At the ML-r2SCAN meta-GGA level, crystalline Ti₃W/ZrO₂, with 7 interfacial O atoms per nm² (remark: a learned potential made the glass; this method failed a lab check) shows an effective work function of 3.66 eV.
According to ML-r2SCAN+rVV10, Fm-3m VH2(111) on Ima2 Ca2Al2O5(010) (remark: this method failed a lab check) has a work of interfacial separation of 1.11 J m-2.
According to an ML model of a dielectric-dependent hybrid with spin–orbit coupling, K0.5Ag0.5NbO3/CaTiO3 on CaTiO3(001) (remark: this method failed a lab check) has a ΔEc (second layer relative to the first layer) of 0.85 eV.
At the ML-RPBE level, the (20-1) surface of Ti3NiSi3 (C2/m) shows a *OH adsorption energy ΔE from RPBE of -1.20 eV.
According to ML-r2SCAN meta-GGA, B₈CdO₁₄Sr (Pm) has a high-frequency dielectric constant of 2.82.
At the ML-r2SCAN with HSE06 band edges level, magnesium incorporated on the lutetium sublattice in LuNbO₄ (lutetium niobate) (P2/c) (remark: further charges may be stable) shows a (0/−) charge transition level above the VBM of 0.80 eV.
According to ML-r2SCAN+rVV10, AlLa₂Se₅ (P2₁/c) (T = 300 K) has a lattice thermal conductivity κ_pure of isotopically pure material of 1.17 W/(m K).
According to ML-r2SCAN+rVV10, Si-Al-O-N glass (cation ratio Si:Al = 72:28, N/(N+O) = 0.35) (remark: a learned potential made the glass) has a mass density of 2.76 g/cm^3.